| crystal | functional | remark | hole barrier from the first layer into the second [eV] |
|---|---|---|---|
| interface of In0.3125Al0.6875P with ZnSe, coherently strained to (001)-oriented GaAs | ML-HSE06 with spin–orbit coupling | this method failed a lab check | 0.2 |
| In0.6875Al0.3125P/AlAs0.5Sb0.5 on InAs(110) | ML-HSE06 with spin–orbit coupling | this method failed a lab check | -0.4 |
| interface of AlAs with AlAs0.9375P0.0625, coherently strained to (001)-oriented GaAs | ML-HSE06 with spin–orbit coupling | this method failed a lab check | 0.0 |
| interface of GaAs0.4375P0.5625 with Zn0.625Cd0.375S, coherently strained to (001)-oriented GaAs | ML-HSE06 with spin–orbit coupling | this method failed a lab check | 1.3 |
| interface of In0.6875Al0.3125P with GaAs, coherently strained to (001)-oriented Al0.8125Ga0.1875As | ML-HSE06 with spin–orbit coupling | this method failed a lab check | -0.6 |
| interface of In0.1875Al0.75Ga0.0625As with Cd0.0625Mg0.9375S0.5625Se0.4375, coherently strained to (001)-oriented InP | ML-HSE06 with spin–orbit coupling | this method failed a lab check | 1.7 |
| In0.5625Al0.1875Ga0.25As/In0.5625Al0.4375P on GaAs(001) | ML-HSE06 with spin–orbit coupling | this method failed a lab check | 0.8 |
| interface of Hg0.1875Cd0.8125S with In0.625Al0.375P, coherently strained to (110)-oriented In0.375Ga0.625As | ML-HSE06 with spin–orbit coupling | this method failed a lab check | -0.6 |
| interface of In0.125Al0.875N with Al0.125Ga0.875N, coherently strained to (0001)-oriented In0.25Ga0.75N | ML-HSE06 with spin–orbit coupling | this method failed a lab check | -0.3 |
| interface of Zn0.8125Mg0.1875Se with ZnSe0.8125Te0.1875, coherently strained to (001)-oriented InP | ML-HSE06 with spin–orbit coupling | this method failed a lab check | -0.4 |
| InAs/MgS on In0.5Al0.5As(001) | ML-HSE06 with spin–orbit coupling | this method failed a lab check | 2.4 |
| AlP0.875Sb0.125/GaP on GaAs(001) | ML-HSE06 with spin–orbit coupling | this method failed a lab check | -0.2 |
| GaAs0.9375P0.0625/Al0.1875Ga0.8125As0.1875P0.375Sb0.4375 on Ge(110) | ML-HSE06 with spin–orbit coupling | this method failed a lab check | -0.4 |
| In0.9375Ga0.0625P/In0.8125Ga0.1875As0.5P0.5 on InP(110) | ML-HSE06 with spin–orbit coupling | this method failed a lab check | -0.3 |
| interface of Hg0.6875Mg0.3125Te with CdTe, coherently strained to (110)-oriented CdTe | ML-HSE06 with spin–orbit coupling | this method failed a lab check | 0.2 |
| In0.5625Ga0.4375As/AlAs on In0.25Al0.75As(001) | ML-HSE06 with spin–orbit coupling | this method failed a lab check | 0.6 |
| In0.1875Al0.125Ga0.6875Sb/Hg0.3125Zn0.6875S0.5Se0.125Te0.375 on InP(001) | ML-HSE06 with spin–orbit coupling | this method failed a lab check | 1.2 |
| interface of Zn0.1875Cd0.4375Mg0.375S with Hg0.25Zn0.5Cd0.25S, coherently strained to (001)-oriented Si0.25Ge0.75 | ML-HSE06 with spin–orbit coupling | this method failed a lab check | -0.5 |
| interface of Al0.25Ga0.75As0.9375P0.0625 with AlAs, coherently strained to (001)-oriented GaAs | ML-HSE06 with spin–orbit coupling | this method failed a lab check | 0.4 |
| In0.1875Al0.0625Ga0.75Sb/Al0.75Ga0.25Sb on InP(001) | ML-HSE06 with spin–orbit coupling | this method failed a lab check | 0.4 |
| interface of InAs0.125P0.875 with Hg0.4375Cd0.5625S0.5625Se0.4375, coherently strained to (001)-oriented InP | ML-HSE06 with spin–orbit coupling | this method failed a lab check | 0.3 |
| interface of In0.5625Al0.4375As with GaAs0.3125P0.6875, coherently strained to (001)-oriented GaAs | ML-HSE06 with spin–orbit coupling | this method failed a lab check | 0.1 |
| Si0.21875Ge0.6875Sn0.09375/Si0.25Ge0.75 on Si0.90625Sn0.09375(110) | ML-HSE06 with spin–orbit coupling | this method failed a lab check | 0.3 |
| interface of In0.6875Al0.3125As with GaAs0.9375P0.0625, coherently strained to (001)-oriented GaAs | ML-HSE06 with spin–orbit coupling | this method failed a lab check | 0.1 |
| interface of Zn0.625Mg0.375Se0.3125Te0.6875 with Al0.9375Ga0.0625As0.25Sb0.75, coherently strained to (110)-oriented GaAs | ML-HSE06 with spin–orbit coupling | this method failed a lab check | -0.8 |
| interface of In0.8125Ga0.1875As with In0.375Ga0.625As0.4375P0.5625, coherently strained to (110)-oriented Si0.75Ge0.25 | ML-HSE06 with spin–orbit coupling | this method failed a lab check | 0.5 |
| In0.25Ga0.75As/In0.4375Ga0.5625As on In0.25Ga0.75As(001) | ML-HSE06 with spin–orbit coupling | this method failed a lab check | 0.0 |
| interface of In0.3125Ga0.6875As0.125Sb0.875 with InAs, coherently strained to (001)-oriented InAs | ML-HSE06 with spin–orbit coupling | this method failed a lab check | 0.6 |
| interface of Ge with AlP, coherently strained to (001)-oriented GaP | ML-HSE06 with spin–orbit coupling | this method failed a lab check | 1.9 |
| interface of Si0.59375Ge0.40625 with Si, coherently strained to (110)-oriented Ge | ML-HSE06 with spin–orbit coupling | this method failed a lab check | 0.2 |
| In0.5Ga0.5Sb/Hg0.4375Cd0.1875Mg0.375Se on GaSb(110) | ML-HSE06 with spin–orbit coupling | this method failed a lab check | 1.6 |
| interface of GaAs0.4375Sb0.5625 with CdSe, coherently strained to (001)-oriented AlAs0.1875Sb0.8125 | ML-HSE06 with spin–orbit coupling | this method failed a lab check | 1.3 |